Surrogate-model predictions

With surrogate HSE06, we obtain for the tungsten–nitrogen complex (WLa–NO) in rhombohedral lanthanum aluminate a binding energy (positive if they attract) (N_O(-1) + W_La(+1) → N_O–W_La(0)) of 0.82 eV.

Calculations on the oxygen–cobalt complex (O_i–Co_i) in IGZO [P2/m, No. 10] (long-range-ordered alloy) with estimated HSE06 yield a binding energy (positive if they attract) (Fermi level at the conduction band's bottom) of 1.32 eV.

Calculations on the nickel–chlorine complex (Ni_i–Cl_i) in diamond cubic silicon with ML-HSE06 (remark: shallow levels aren't counted) yield a transition level above valence band (+1/0) of 1.02 eV.

Calculations on the titanium–phosphorus complex (TiSi–PO) in zircon-type ZrSiO4 with estimated HSE06 yield a binding energy (positive if they attract) (P_O(-1) + Ti_Si(-2) → P_O–Ti_Si(-3)) of -0.31 eV.

Calculations on Br migration by the vacancy mechanism in Al2O3 [C2/m] (θ-phase, on O's site, paired with a vacancy of O, charge +1) with estimated r2SCAN yield a migration barrier of 4.32 eV.

Calculations on Sn migration by the interstitial mechanism in YOF [R-3m] (rhombohedral, charge +4) with surrogate r2SCAN yield a migration barrier of 2.66 eV.

With ML-estimated HSE06, we obtain for the lithium–carbon complex (LiBe–CBe) in wurtzite beryllium oxide (remark: shallow levels aren't counted) a transition level above valence band (-1/-3) of 8 eV.

With estimated HSE06, we obtain for the magnesium–hafnium complex (MgGa–HfGa) in zinc-blende gallium phosphide a binding energy (positive if they attract) (Hf_Ga(+1) + Mg_Ga(-1) → Hf_Ga–Mg_Ga(0)) of 0.38 eV.

Calculations on the tantalum–tin complex (TaSi–SnSi) in beta-silicon nitride [P6_3/m, No. 176] with ML-estimated HSE06 (remark: shallow levels aren't counted) yield a transition level above valence band (-1/-2) of 4.52 eV.

Calculations on the beryllium–boron complex (Be_i–B_C) in carbon [Fd-3m, No. 227] with ML-HSE06 (remark: shallow levels aren't counted) yield a transition level above valence band (+1/0) of 0.2 eV.

Calculations on V_O-mediated P_O diffusion in hexagonal lanthanum oxide (charge state +1) with ML-predicted r2SCAN yield a migration barrier of 1.49 eV.

With ML-estimated HSE06, we obtain for the vacancy–tin complex (VCa–SnCa) in calcium fluoride [Fm-3m, No. 225] (remark: shallow levels aren't counted) a transition level above valence band (-2/-3) of 9.03 eV.